* Cu₃VSe₄ (110) [P-43m] on AgSbF₆ (110) [Ia-3]: ML-r2SCAN+rVV10 (remark: this method failed a lab check) work of separation 0.7 J/m²
* KErS₂ (10-14) [R-3m] on BiAlO₃ (11-20) [R3c]: ML-r2SCAN+rVV10 (remark: this method failed a lab check) work of separation 1.2 J/m²
* P63/mmc Ho(10-10) on R-3m RbDyO2(0001): ML-r2SCAN+rVV10 (remark: this method failed a lab check) work of separation 0.2 J/m²
* ScGe (010) [Cmcm] on Ni₂In₃ (10-10) [P-3m1]: ML-r2SCAN+rVV10 (remark: this method failed a lab check) work of separation 2.1 J/m²
* Na (110) [Im-3m] on BiGaO₃ (001) [Pcca]: ML-r2SCAN+rVV10 (remark: this method failed a lab check) work of separation 1.1 J/m²
* KPrTe₂ (0001) [R-3m] on KErTe₂ (10-14) [R-3m]: ML-r2SCAN+rVV10 (remark: this method failed a lab check) work of separation 0.3 J/m²
* ZrC (100) [Fm-3m] on Ba₂ZrO₄ (001) [I4/mmm]: ML-r2SCAN+rVV10 (remark: this method failed a lab check) work of separation 0.9 J/m²
* AgYTe₂ (001) [P-42₁m] on Ba₃SiO₅ (110) [P4/ncc]: ML-r2SCAN+rVV10 (remark: this method failed a lab check) work of separation 1.0 J/m²
* KMgF₃ (100) [Pm-3m] on MgO (100) [Fm-3m]: ML-r2SCAN+rVV10 (remark: this method failed a lab check) work of separation 1.5 J/m²
* Si (110) [Fd-3m] on Ca₃MoO₆ (001) [P2₁/c]: ML-r2SCAN+rVV10 (remark: this method failed a lab check) work of separation 1.9 J/m²
* MgAg (110) [Pm-3m] on MgAl₂C₂ (10-11) [P-3m1]: ML-r2SCAN+rVV10 (remark: this method failed a lab check) work of separation 1.1 J/m²
* FeB (110) [Pnma] on BaHfN₂ (001) [P4/nmm]: ML-r2SCAN+rVV10 (remark: this method failed a lab check) work of separation 1.3 J/m²
* Cm ScAl3N4(010) [wurtzite (11-20)] on F-43m ZnTe(110): ML-r2SCAN+rVV10 (remark: this method failed a lab check) work of separation 0.6 J/m²
* R-3m Sb(0001) on C2/c GdNbO4(110): ML-r2SCAN+rVV10 (remark: this method failed a lab check) work of separation 0.4 J/m²
* Si (111) [Fd-3m] on Mg₃NF₃ (100) [Pm-3m]: ML-r2SCAN+rVV10 (remark: this method failed a lab check) work of separation 1.2 J/m²
* ZrSi₂ (010) [Cmcm] on Fe₃Al₂Si₄ (010) [Cmcm]: ML-r2SCAN+rVV10 (remark: this method failed a lab check) work of separation 3.8 J/m²